Surrogate-model predictions

Fd-3m LaRu2(110) on Fm-3m TiC(100)
functional: surrogate r2SCAN+rVV10
work of separation: 3.15 J/m²

full-Heusler Co2FeAl(111) on a cubic AlP(111)B substrate
functional: surrogate r2SCAN+rVV10
remark: this method failed a lab check: work of separation
work of separation: 3.14 J/m²

cubic BaF2(111) on a hexagonal Na3As(0001) substrate
functional: surrogate r2SCAN+rVV10
work of separation: 0.44 J/m²

orthorhombic Y3Ge5(001) on a chalcopyrite CuInTe2(001) substrate
functional: surrogate r2SCAN+rVV10
remark: this method failed a lab check: work of separation
work of separation: 1.33 J/m²

cubic V3Ge(100) on a L12 ThRh3(100) substrate
functional: surrogate r2SCAN+rVV10
work of separation: 5.48 J/m²

tetragonal CoPt(100) on a cubic Ag2MoO4(110) substrate
functional: surrogate r2SCAN+rVV10
remark: this method failed a lab check: work of separation
work of separation: 1.89 J/m²

monoclinic CuAl(001) on a cubic RbF(100) substrate
functional: surrogate r2SCAN+rVV10
remark: this method failed a lab check: work of separation
work of separation: 0.68 J/m²

rhombohedral Y2C(0001) on a rhombohedral KLaS2(10-14) substrate
functional: surrogate r2SCAN+rVV10
remark: this method failed a lab check: work of separation
work of separation: 0.84 J/m²

tetragonal Sn(100) on a rhombohedral PdCoO2(0001) substrate
functional: surrogate r2SCAN+rVV10
work of separation: 3.82 J/m²

orthorhombic ScGe2(010) on a hexagonal Ta4AlC3(0001) substrate
functional: surrogate r2SCAN+rVV10
work of separation: 4.41 J/m²

3C-Ag(111) on a SiO2(001) [I-42d] substrate
functional: surrogate r2SCAN+rVV10
remark: this method failed a lab check: work of separation
work of separation: 1.01 J/m²

cementite-type Cr3C(011) on a CaF2-type NiSi2(110) substrate
functional: surrogate r2SCAN+rVV10
work of separation: 4.1 J/m²

I-42d CuBS2(101) on Fm-3m TbN(100)
functional: surrogate r2SCAN+rVV10
work of separation: 1.24 J/m²

tetragonal ZrSiSe(001) on a tetragonal TiAl(110) substrate
functional: surrogate r2SCAN+rVV10
work of separation: 1.34 J/m²

orthorhombic CaSnO3(010) on a tetragonal ZnGeP2(100) substrate
functional: surrogate r2SCAN+rVV10
work of separation: 1.41 J/m²

interface between Na(110) and Ti-terminated Ti2AlN(0001)
functional: surrogate r2SCAN+rVV10
remark: this method has passed no lab check, and failed one on pairs that react
work of separation: 1.57 J/m²

C15 PrPt2(100) on a tetragonal TiAl(101) substrate
functional: surrogate r2SCAN+rVV10
work of separation: 3.34 J/m²

hexagonal Ta3AlC2(0001) on an orthorhombic Bi2SiO5(110) substrate
functional: surrogate r2SCAN+rVV10
remark: this method failed a lab check: work of separation
work of separation: 2.63 J/m²

tetragonal BaNb4O6(100) on a tetragonal WSi2(101) substrate
functional: surrogate r2SCAN+rVV10
work of separation: 2.58 J/m²

P-6m2 MoC(10-10) on I-4 InPS4(100)
functional: surrogate r2SCAN+rVV10
remark: this method failed a lab check: work of separation
work of separation: 1.29 J/m²

Pm-3m Ca3BiN(110) on R-3c IrF3(10-14)
functional: surrogate r2SCAN+rVV10
work of separation: 3.19 J/m²

cubic CdS(110) on a cubic RbI(110) substrate
functional: surrogate r2SCAN+rVV10
work of separation: 0.34 J/m²

hexagonal TiSe(10-10) on a tetragonal AgAlSe2(110) substrate
functional: surrogate r2SCAN+rVV10
remark: this method failed a lab check: work of separation
work of separation: 0.58 J/m²

fcc Cu(111) on a trigonal TiSe2(0001) substrate
functional: surrogate r2SCAN+rVV10
work of separation: 1.31 J/m²